Surrogate-model predictions

{"formula": "La10Si8O3 (10-10) [P6/mmm] deposited on TaRu (110) [P4/mmm]", "xc": "ML-predicted r2SCAN+rVV10", "work of separation [J/m²]": 3.11}
{"formula": "CaAg (111) [Cmcm] deposited on Tl2O (0001) [R-3m]", "xc": "ML-predicted r2SCAN+rVV10", "remark": "this method failed a lab check: work of separation", "work of separation [J/m²]": 0.79}
{"formula": "P63/mmc Pt2Si3(10-10) on Fd-3m HfW2(100)", "xc": "ML-predicted r2SCAN+rVV10", "work of separation [J/m²]": 4.59}